Estimated by a model fitted to DFT

Crystal & Functional & Remark & Result \\
\hline
Ba(110) on Sn-ended Ti2SnC(0001) (211 MAX structure) & estimated r2SCAN+rVV10 & this method has passed no lab check, and failed one on pairs that react & work of interfacial separation per unit area 2.06 J/m² \\
ZrSi(001) (Cmcm)/MoO$_{2}$(101) (P4$_{2}$/mnm) interface & estimated r2SCAN+rVV10 & - & interface separation energy 3.01 J/m² \\
Pt$_{2}$B(0001) (P6$_{3}$/mmc)/CaPtF$_{6}$(11-20) (R-3) interface & estimated r2SCAN+rVV10 & this method failed a lab check: work of separation & interface separation energy 0.92 J/m² \\
TaAs$_{2}$(20-1) (C2/m)/TiSi$_{2}$(001) (Fddd) interface & estimated r2SCAN+rVV10 & - & interface separation energy 2.28 J/m² \\
C2/m NbSb2(10-1) on F-43m NiMnSb(111) & estimated r2SCAN+rVV10 & - & interface separation energy 2.07 J/m² \\
WB(001) (I4$_{1}$/amd)/La$_{2}$O$_{3}$(01-11) (P-3m1) interface & estimated r2SCAN+rVV10 & this method failed a lab check: work of separation & interface separation energy 1.31 J/m² \\
ScS(100) (Fm-3m)/SrZrO$_{3}$(100) (Pm-3m) interface & estimated r2SCAN+rVV10 & this method failed a lab check: work of separation & interface separation energy 1.02 J/m² \\
W$_{2}$C(101) (Pbcn)/Zr$_{3}$AlN(001) (Cmcm) interface & estimated r2SCAN+rVV10 & - & interface separation energy 4.53 J/m² \\